Source of all values: a machine-learned model estimating the named method's output, not calculations or measurements. Some random noise has been added.

The pair binding energy (energy of the isolated neutral defects minus that of the neutral pair) obtained with ML-estimated HSE06 for Sb at a site normally held by Ge in the first coordination shell of Se substituting for Ge in SiGe, ordered as zinc blende (the real alloy is random) is about 0.4 eV.
What does ML-estimated r2SCAN+rVV10 give for the impurity-modified work of separation of Nb(110) in contact with Ta2B(101) (CuAl2 structure) across an interface containing Zr impurities at 3.4e14 cm⁻² (remark: this method has passed no lab check, and failed one on pairs that react)? about 3.1 J/m².
The best-site segregation energy obtained with ML-estimated r2SCAN for an extra Fe atom between lattice sites at an interface site in the IrGe (MnP type)/Si(111) stack (remark: an idealized interface) is -0.8 eV.
Entry for ZrO2 (P21/c) containing one Cu atom in an interstitial position and La on the Zr sublattice as nearest neighbours: ML-estimated HSE06 association energy (energy released on pairing, with all species neutral) = 4.7 eV.
Using ML-estimated HSE06, we find that the capture energy (drop in energy on adding one neutral interstitial to the neutral cluster) for a monovacancy with four Zn substituted in its first shell in Si with an interstitial Pt atom attached is 2.1 eV.
ML-estimated HSE06 predicts the binding energy of the added interstitial for Au at an interstitial site trapped by the C4V cluster in Si (remark: all defects neutral) to be 3.8 eV.
The ML-estimated r2SCAN data give the segregation energy (energy change on moving the dopant from inside the semiconductor to its most stable interface site) for the Cr interstitial at the Si(001) face beneath a layer of YGa6 (remark: an idealized interface) as -0.37 eV.
Our ML-estimated r2SCAN estimate of the bulk-to-interface segregation energy for the ZrMo2/Si(111) heterointerface hosting an extra C atom between lattice sites (remark: an idealized interface) is -3.2 eV.
The table lists the ML-estimated HSE06 pair binding energy (neutral charge states, negative if unbound) for germanium with Pd at an interstitial site sitting right next to the Hf_Ge substitutional defect as about 1.1 eV.
ML-estimated HSE06 predicts the binding energy for an interstitial vanadium atom and the Zn_i defect on neighbouring sites in rutile TiO2 (remark: all defects neutral) to be -0.78 eV.
Note on germanium containing an interstitial N atom and Ca on the Ge sublattice as nearest neighbours: neutral complex binding energy with ML-estimated HSE06 is about 1.93 eV.
Note that the ML-estimated HSE06 neutral binding energy (referenced to the two isolated neutral defects, positive if pairing is favoured) for rutile SnO2 with interstitial Zr sitting right next to one Co atom in an interstitial position is -0.24 eV.
